These notes report only estimates from a machine-learned model of what the named methods would give, not calculations or measurements. Some random noise has been added.

Modelling a film of Al (001) on C54-type TiSi2 (111) with 0.69 ML of P at the interface (remark: this method has passed no lab check, and failed one on pairs that react) with ML-estimated r²SCAN+rVV10, one finds that the separation energy per unit area (after relaxation, impurity kept on the side that minimizes the energy) is 1.4 J m-2.
For Sb on Si (111) with a single C interstitial at the interface (remark: an idealized interface), the segregation energy (energy change on moving the dopant from inside the semiconductor to its most stable interface site) expected from ML-estimated r2SCAN is about -1.5 eV.
Density functional theory with ML-estimated HSE06 puts the E_bind (energy cost of separating the pair) for neutral pair from neutral constituents for a magnesium–nitrogen defect pair (Mg(B)–N(i)) in zinc-blende boron nitride at 1.52 eV.
For the Li-Ni pair (Li<sub>Zn</sub>–Ni<sub>Zn</sub>) in cubic zinc sulfide, the E<sub>bind</sub> for neutral pair from neutral constituents (> 0 is attractive) at the ML-estimated HSE06 level of theory is about 2.6 eV.
With the ML-estimated r2SCAN functional, the film-substrate work of separation (including relaxation, with the impurity remaining on the surface where it is more stable) for a layer of Cd (0001) on a substrate of tetragonal zirconia-type ZrO2 (101) with Cl impurities at 7.7e14 cm⁻² sandwiched between them (remark: not checked against measurements) works out to 0.42 J m-2.
For a substitutional Ba dopant neighboring a Cl interstitial defect in diamond-cubic germanium, the binding energy Eb for neutral defects (energy released on pairing) at the ML-estimated HSE06 level of theory is 1.97 eV.
[ML-estimated r2SCAN] The film-substrate work of separation (including relaxation, with the impurity remaining on the surface where it is more stable) for the Cu (111)/rutile-type TiO2 (110) boundary decorated with 9.1 C atoms per square nanometre (remark: not checked against measurements) is 0.6 J m-2.
What does ML-estimated HSE06 give for the E_bind (neutral defects, positive = bound) of a La(Sc)-Ru(i) pair in C-type Sc2O3? 0.34 eV.
The short answer is that the ML-estimated r²SCAN+rVV10 work of separation (relaxed, with the impurity staying on whichever surface gives the lower energy) for In (101)/TiSi (210) with S at 6.2 atoms per nm² between film and substrate (remark: this method has passed no lab check, and failed one on pairs that react) is 0.58 J m-2.
